Source of all values: a machine-learned model estimating the named method's output, not calculations or measurements. Some random noise has been added.

For a complex of a single Se atom replacing N and P occupying one N site at nearest-neighbour separation in BN (F-43m), the ML-HSE06 pair binding strength (energy by which the neutral pair lies below its separate neutral constituents) is 0.9 eV.
Estimated total cluster binding energy for a vacancy whose nearest neighbours include one Se and three Ge in Si (remark: all defects neutral) (ML-HSE06): 3.9 eV.
For the dopant segregation energy for Ga on a host lattice site at an interface site in the amorphous Ba0.8La0.2O1.1/Si(001) stack (remark: an idealized interface; a learned potential made the glass), the ML-r2SCAN value is about 0.1 eV.
The ML-HSE06 number for the defect binding energy (pair and separate parts all uncharged, positive means bound) of one La atom in place of a host W atom and the W monovacancy side by side in bulk 2H-WSe2 is about 0.5 eV.
The ML-HSE06 binding energy (drop in energy from two distant neutral defects to one neutral pair) for S on the Mo sublattice adjacent to an added N atom on top of the layer in monolayer MoTe2 is about 0.9 eV.
